Sr2MnSbO6 (space group I4/m)
functional: ML-DFT-r2SCAN
predicted E_g: 0.5 eV